Estimated by a model fitted to DFT

When scandium trialuminide (111)/zinc gallate (111) is calculated with ML-estimated r2SCAN+rVV10 (remark: this method failed a lab check: work of separation), the work of separation is 2.82 J/m².
When nickel nitride (10-11)/aluminum carbide (0001) is calculated with ML-estimated r2SCAN+rVV10 (remark: this method failed a lab check: work of separation), the work of separation is 3.02 J/m².
We ran ML-estimated r2SCAN+rVV10 on AuSn (0001)/Nb3Au (100) and found that its work of separation is 3.37 J/m².
When platinum (111)/TcP3 (100) is calculated with ML-estimated r2SCAN+rVV10 (remark: this method failed a lab check: work of separation), the work of separation is 3.24 J/m².
When P63/mmc GaSe(0001) on F-43m GaN(111)A is calculated with ML-estimated r2SCAN+rVV10, the work of separation is 0.19 J/m².
We ran ML-estimated r2SCAN+rVV10 on gallium arsenide (100)/gallium(III) selenide (010) and found that its work of separation is 0.72 J/m².
When trichromium silicide (100)/iron (100) is calculated with ML-estimated r2SCAN+rVV10, the work of separation is 4.47 J/m².
We ran ML-estimated r2SCAN+rVV10 on potassium tetrafluoroaluminate (001)/potassium hexachlorostannate (100) and found that its work of separation is 0.21 J/m².